Properties predicted by machine learning for materials that may not exist (not calculations).

| Crystal | Space group | System | Functional | Remark | Result |
|---|---|---|---|---|---|
| Ba2ZnO3 | Immm | - | ML-r2SCAN, without spin-orbit coupling, over all directions | - | conduction-band effective mass 0.52 m_0 |
| V2Hf2C3Se2 | P-3m1 | - | ML-r2SCAN+rVV10 | - | estimated bandgap energy 0.00 eV |
| In2Tl3Zr10C5 | P4/nmm | interchange of one Tl atom and one C atom, charge: 0 | ML-r2SCAN | - | formation energy of a close antisite pair 4.23 eV |
| MgSnGd2O6 | R-3 | O_{i} center | ML-r2SCAN with HSE06 band edges | further charges may be stable | (+/0) thermodynamic transition level above the valence band edge 0.85 eV |
| Ga4TiO8 | C2/m | - | ML-HSE06 | - | estimated bandgap energy 4.21 eV |
| hexagonal gallium nitride (10-10) with a hexagonal boron nitride (0001) overlayer | - | - | ML-r2SCAN+rVV10 | this method failed a lab check | work of separation (WoS) 0.43 J/m^2 |
| a-SiC3.348 (2.598 g/cm3) | - | - | ML-r2SCAN+rVV10 | a learned potential made the glass | formation energy E_f 0.54 eV per atom |
| xenon(110) on a strontium pyroborate (001) substrate | - | - | ML-r2SCAN+rVV10 with HSE06 band edges | - | valence band offset ΔE_v (positive if lower in the substrate) -1.84 eV |
| SiO2/HfO2 (amorphous, oxide dipole layer with B/Sc = 50/50) | - | - | ML-r2SCAN | a learned potential made the glass; this method failed a lab check; the HfO2 is largely crystalline | V_th shift -0.173 V |
| Nb2PH | R-3m | - | ML-r2SCAN | - | room-temperature resistivity 20.6 μΩ·cm |
| Ba4BiFeO8 | Cmmm | - | ML-HSE06 | - | static dielectric constant 22.3 |
| CrCu3BiSeS4 | P4/mmm | - | ML-HSE06 | - | estimated bandgap energy 0.00 eV |
| NbInCa2O6 | P-1 | - | ML-r2SCAN | - | m_h* 3.9 m_0 |
| erbium monosilicide/diamond(001) interface | - | - | ML-r2SCAN with HSE06 band edges | this method failed a lab check; 4f levels left out | n-type Schottky barrier 4.31 eV |
| Ru2VTi3 | P4/mmm | (101) facet | ML-r2SCAN | - | WF 3.73 eV |
| TiNaCsSe3 | Cmcm | - | ML-r2SCAN+rVV10 | - | conduction-band effective mass 1.07 m_0 |
| amorphous Sn/Nb-doped ZnO (9 cation % Sn and 8 cation % Nb) | - | - | ML-r2SCAN | a learned potential made the glass | static k value 14.8 |
| AgGeO5As | C2/c | Sr_{Ag} center | ML-HSE06 | further charges may be stable | (+/0) thermodynamic transition level above the valence band edge 2.45 eV |
| Re(0001) on LaAlO3(10−10) (rhombohedral perovskite structure) | - | - | ML-r2SCAN+rVV10 with HSE06 band edges | - | n-type Schottky barrier 1.87 eV |
| zinc telluride (110) with a strontium indate (001) overlayer | - | - | ML-r2SCAN+rVV10 | this method failed a lab check | work of separation (WoS) 0.67 J/m^2 |
| tri-alpha-PbO2-type zinc tantalate | - | Li_{Zn} center | ML-DD-RSH-CAM | further charges may be stable | (0/−) thermodynamic transition level above the valence band edge 1.56 eV |
| a-Si-K-Na-Li-O (cation ratio Si:K:Na:Li = 47:23:19:11) | - | - | ML-r2SCAN with HSE06's shift | a learned potential made the glass; this method failed a lab check | estimated Tauc gap 5.40 eV |
| VGdPSeO10 | P2 | - | ML-r2SCAN | - | optical permittivity ε_opt 3.65 |
| Nb2CoS6 | P-1 | - | ML-r2SCAN+rVV10 | - | estimated bandgap energy 0.00 eV |